Q: What does ML-DFT-r2SCAN give for C3H7Br2NO2Pb [P2_1/c]?
A: The effective mass of electrons is 0.62 m_0.

Q: What does ML-DFT-r2SCAN give for Ca(OH)F [Pmn2_1]?
A: The effective mass of electrons is 0.54 m_0.

Task: estimate the ML-r2SCAN+rVV10 result for Cs2TlH2Br3 [Pmmn].
Answer: effective mass of electrons 0.73 m_0

Task: estimate the ML-r2SCAN+rVV10 result for Rb4PoSe [P4/mmm].
Answer: effective mass of electrons 0.31 m_0

Q: What does ML-DFT-r2SCAN give for Ir2CdO4 [I41/a]?
A: The effective mass of electrons is 0.67 m_0.

Task: estimate the ML-r2SCAN+rVV10 result for SrAu2Te2 [I41/amd].
Answer: effective mass of electrons 0.32 m_0

Task: estimate the ML-DFT-r2SCAN result for Li3InSnSe4S [P63].
Answer: effective mass of electrons 0.37 m_0

Task: estimate the ML-r2SCAN+rVV10 result for C16H16N2OS [P-1].
Answer: effective mass of electrons 6.1 m_0

Task: estimate the ML-r2SCAN+rVV10 result for Al5B5H22 [Aem2].
Answer: effective mass of electrons 1.25 m_0

Task: estimate the ML-DFT-r2SCAN result for Bi2OS2 [Cmcm].
Answer: effective mass of electrons 0.28 m_0

Task: estimate the ML-r2SCAN, without spin-orbit coupling, over all directions result for pyrite PtN2.
Answer: effective mass of electrons 0.61 m_0

Q: What does ML-DFT-r2SCAN give for Ba3CaF8 [I4/mmm]?
A: The effective mass of electrons is 0.59 m_0.